diindium pentatelluride (In2Te5) [I4/m, no. 87]
functional: ML-r2SCAN+rVV10
α_V/3 at room temperature: 12.7 10⁻⁶/K

Sr6ZnGa3 [P21/m, no. 11]
functional: ML-DFT-r2SCAN
plasma frequency ω_p: 1.48 eV

SnSeS [P3m1], interstitial H
functional: ML-DD-RSH-CAM
remark: further charges may be stable
ε(0/+1) − E_v: 1.83 eV

Be9Nb11Co3Mo [P-1, no. 2], (010) face
functional: ML-DFT-r2SCAN
surface energy: 2.54 J/m2

ZnxMg1−xS (x = 0.1875)–Ge heterointerface, pseudomorphic on GaAs(001)
functional: ML-HSE06 with spin–orbit coupling
remark: this method failed a lab check
conduction band offset (Ge relative to Zn0.1875Mg0.8125S): -0.40 eV

AgYS2 [R-3m, no. 166]
functional: ML-DFT-r2SCAN
ion-clamped dielectric constant: 6.18

K3TlNbO3F3 [R3c, no. 161], (21-31) face, from the bulk band edges
functional: ML-DFT-r2SCAN
ionization energy: 4.69 eV

TlCu2S2 [I4/mmm]
functional: ML-DFT-r2SCAN
electron-phonon resistivity at 300 K: 44.3 μΩ-cm

Y2In on AlGaN2(10-10)
functional: ML-DFT-r2SCAN
interfacial energy γ: -0.77 J/m2

Mg3Rh2N2 [Cmmm]
functional: ML-DFT-r2SCAN
estimated E_g: 0.00 eV

ZrH2(101) contact to Cu2CdGeTe4(001)
functional: ML-r2SCAN+rVV10 with HSE06 band edges
remark: this method failed a lab check
n-type Schottky barrier height: 0.16 eV

Ag7TlSe [P4/nmm, no. 129]
functional: ML-r2SCAN+rVV10
enthalpy of formation: -0.04 eV per atom